Machine-learning estimates, not calculations

Calculations on a single Mn interstitial directly beside one B atom in place of a host Ge atom in SiGe, ordered as zinc blende (the real alloy is random) with ML-predicted HSE06 yield a pair binding energy for a Fermi level at mid-gap of 0.56 eV. With ML-HSE06, we obtain for Nb substituting for Ga with Mn occupying one Ga site as its nearest neighbour in wurtzite GaN a complex binding energy for total charge +2 of 0.34 eV. Calculations on the V_Si defect as a nearest neighbour of a single Fe atom replacing Si in alpha-quartz SiO2 with ML-HSE06 (remark: shallow levels aren't counted) yield a position of the +2/+1 level above the VBM of 0.29 eV. With ML-HSE06, we obtain for F on O's site next to Hf on Ti's site in anatase TiO2 (space group I41/amd) a fixed-charge binding energy for F_O(+1) + Hf_Ti(0) → F_O–Hf_Ti(+1) of -0.1 eV. With surrogate HSE06, we obtain for Zr substituting for In beside substitutional C on the In sublattice in c-In2O3 a binding energy for all-neutral constituents of 0.2 eV. With ML-estimated HSE06, we obtain for a nearest-neighbor pair of a Ti atom occupying a Be site and La replacing a Be atom in wurtzite BeO (space group P63mc) a binding energy of the +2 complex of -0.31 eV. With surrogate HSE06, we obtain for Ge on Al's site next to Zn on Al's site in θ-Al2O3 (space group C2/m) a binding energy in the neutral charge state of 5.21 eV. Calculations on mobile interstitial Sn [+2] in bulk 2H-WS2 with estimated r2SCAN yield a migration barrier of 1.47 eV.